Neural-network predictions for real and hypothetical materials.

compound & symmetry & theory & electron band mass [m_e] \\
\hline
V₂O₄(OH) & P4̄2₁c, No. 114 & ML-r2SCAN+U & 4 \\
MnCrF₅ & C2/c, No. 15 & ML-r2SCAN+U & 2.1 \\
KScCrSeO8 & C2/m & ML-DFT-r2SCAN & 5 \\
CsHAs₂Se₆ & P2₁/c, No. 14 & ML-DFT-r2SCAN & 0.8 \\
K₉Mg₂Tl₃I₄Br₁₂ & Cm, No. 8 & ML-r2SCAN+rVV10 & 1.0 \\
In7AlO12 & C2/c & ML-HSE06 with spin-orbit coupling where it matters, over all directions & 0.24 \\
Ag₂H₁₃C₄N₁₃ & Imm2, No. 44 & ML-r2SCAN+rVV10 & 2.0 \\
C₁₅H₁₂N₂O₄ & P1̄, No. 2 & ML-r2SCAN+rVV10 & 8 \\
PbBi₂CdO₆ & R3, No. 146 & ML-DFT-r2SCAN & 1.8 \\
GdAuS₂ & R3̄m, No. 166 & ML-r2SCAN+rVV10 & 0.7 \\
NbCr₃AuO₁₃ & Cc, No. 9 & ML-r2SCAN+rVV10 & 4 \\
Na₃TcF₇ & Cm, No. 8 & ML-r2SCAN+rVV10 & 22 \\